Task: estimate the ML-r²SCAN result for amorphous aluminum hafnium silicon oxynitride (Al0.57Hf0.33Si0.1O1.044N0.447) (remark: a learned potential made the glass).
Answer: ε(0) 12.9

Q: What does ML-HSE06 + SOC give for the interface of Ga0.4375Al0.5625N with Zn0.6875Mg0.3125O, strained to GaN (0001) (remark: this method failed a lab check)?
A: The conduction band offset E_c(Mg0.3125Zn0.6875O) − E_c(Al0.5625Ga0.4375N) is -0.64 eV.

Task: estimate the ML-r2SCAN+rVV10 with HSE06 band edges result for monolayer PtTe2 on ZrTe2 (remark: this method failed a lab check).
Answer: E_c − E_F at the interface 0.88 eV

Task: estimate the ML-r²SCAN result for the (0001) facet of NaZr3N4 (space group No. 164).
Answer: E_ads(F) from r2SCAN -2.39 eV

Q: What does ML-r²SCAN give for amorphous Al0.48Sc0.26Zr0.13Si0.13O1.63 (remark: a learned potential made the glass)?
A: The ε(0) is 12.0.

Task: estimate the ML-r2SCAN with HSE06's shift result for amorphous Te0.41In0.29Sn0.16Se0.14 (remark: a learned potential made the glass; this method failed a lab check).
Answer: predicted optical band gap E_g from the Tauc plot 0.66 eV

Q: What does ML-r²SCAN give for the (101) facet of Sr2Pt4Ag3 (space group No. 64)?
A: The surface formation energy is 1.12 J/m^2.

Task: estimate the ML-r2SCAN+rVV10 result for Au(110) [Fm-3m] on top of Sr2TiO4(001) [I4/mmm], fit 2 (remark: this method failed a lab check).
Answer: work of interfacial separation 1.00 J/m^2

Task: estimate the ML-r²SCAN result for CaPb3 on InAlAs2(110).
Answer: interfacial energy σ 0.04 J/m^2

Q: What does ML-r2SCAN with HSE06 band edges give for F at the O position in Zn2BeO3 (space group No. 44) (growth conditions most conducive to defect formation) (remark: further charges may be stable)?
A: The formation energy with the Fermi level at midgap is -0.39 eV.

Q: What does ML-r²SCAN give for the (010) facet of RaPbGeO4 (space group No. 19)?
A: The ionisation energy is 5.91 eV.

Task: estimate the ML-r2SCAN with hybrid band edges result for a film of a-Ta0.8Si0.2O2.4 on 4H-SiC (remark: a learned potential made the glass; this method failed a lab check).
Answer: conduction band discontinuity (Ta0.8Si0.2O2.4 relative to 4H-SiC) 0.51 eV

Q: What does ML-r2SCAN+rVV10 give for Cd22H16Cl2N6O4 (space group P21)?
A: The m_h is 2.36 mₑ.

Q: What does ML-r2SCAN with HSE06 band edges give for Si at the Al position in KAlF4 (space group No. 137) (remark: further charges may be stable)?
A: The (0/1-) defect level above the top of the valence band is 8.03 eV.

Task: estimate the ML model of the study of adsorption in HSE06 (starting from r2SCAN's structures) result for the (01-15) facet of Mn2CoAs3 (space group No. 166).
Answer: energy of hydrogen adsorption with the Heyd–Scuseria–Ernzerhof (HSE06) functional -0.08 eV

Q: What does ML-r²SCAN give for amorphous Al0.58Mg0.3Ca0.08Na0.04O1.27 (remark: a learned potential made the glass)?
A: The ε(0) is 9.0.